Compound; Space group; Functional; Electron polaron effective mass [m_e]
MgCl2 (anhydrous magnesium chloride); R-3m, rhombohedral; ML-r2SCAN+rVV10 and r2SCAN; 0.56
Sr4Ti4SeO9F4; P-1, triclinic; ML-r²SCAN; 3.95
CaSrTiO4; I4mm, tetragonal; ML-r²SCAN; 1.72
NpS2I2; C2/m, monoclinic; ML-r2SCAN+rVV10 and r2SCAN; 5.4
Sr3SI3F; P21/m, monoclinic; ML-r2SCAN+rVV10 and r2SCAN; 1.09
YGaSc2Se6; C2/c, monoclinic; ML-r2SCAN+rVV10 and r2SCAN; 0.91
K12Li12P7N; P21/c, monoclinic; ML-r²SCAN; 0.41
Bi3C6BrO12F2; P32, trigonal; ML-r²SCAN; 11.5
SrSiP2; P41212, tetragonal; ML-r²SCAN; 0.74
Sr3Gd4O9; R3, rhombohedral; ML-r²SCAN; 0.88
Rb3OBr; Pm-3m, cubic; ML-r2SCAN+rVV10 and r2SCAN; 0.75
RaCuBiSe3; Cmcm, orthorhombic; ML-r²SCAN; 0.45
Bi2SeS2; P21/c, monoclinic; ML-r2SCAN+rVV10 and r2SCAN; 0.339
Na2ZnB2O5; C2/c, monoclinic; ML-r²SCAN; 0.96
CsGaP2; P-421m, tetragonal; ML-r2SCAN+rVV10 and r2SCAN; 0.69
SrAlReGeSeO10; P21, monoclinic; ML-r²SCAN; 14.0
CdIn2S4; Fddd; ML-r²SCAN; 0.228
Ba2Ca3P3BrO12; Imm2, orthorhombic; ML-r²SCAN; 1.17
Na3Nd3SiGe2O12; R3m, rhombohedral; ML-r²SCAN; 0.78
Cs2CaPaSe4; P2/m, monoclinic; ML-r2SCAN+rVV10 and r2SCAN; 2.45
BaAg2SnSe3Te; P1; ML-r2SCAN+rVV10 and r2SCAN; 0.304
BaSiSO6; P312, trigonal; ML-r²SCAN; 1.18
CdY2Se4; Imma, orthorhombic; ML-r2SCAN+rVV10 and r2SCAN; 0.316
Ag3InS3; C2/m; ML-r2SCAN+rVV10 and r2SCAN; 0.192
Rb2ThTi3O9; P63/m, hexagonal; ML-r²SCAN; 10.6
BaSr2Ca2Cd4O18; P-1; ML-r²SCAN; 3.04
Zn2B2O5; I-42m, tetragonal; ML-r²SCAN; 0.66
BiAlSn6O16; Cm, monoclinic; ML-r²SCAN; 0.276
CeGeAs2O7F4; P-3m1, trigonal; ML-r2SCAN+rVV10 and r2SCAN; 14.0
ordered Ba0.5Ca1.5Ge; P-3m1, trigonal; ML-r²SCAN; 0.352
K15Li7BeGa7H45; C2; ML-r²SCAN; 2.21
HfRhSb; F-43m, cubic; ML-r²SCAN; 1.08